Estimates, from a fitted model

Columns: ML-estimated band gap [eV]; ML-estimated Debye temperature [kelvin]; ML-estimated thermal conductivity k [W/(m K)]
Cu2Ge0.47W0.53Se4, 1.0 197 1.46
Gd2Se2.22S0.78, 2.0 238 1.32
K0.3Cs0.7Ce2AgSe4, 1.6 179 0.78
Sr3FeO5, 0.9 406 2.68
Cu0.95Zn0.05Br, 2.9 169 1.04
Ca0.99Cd0.01O, 6.8 637 19.0
Y2Se3, 2.2 246 2.59
P-3m1 SnS1.9Se0.1, 2.1 226 3.42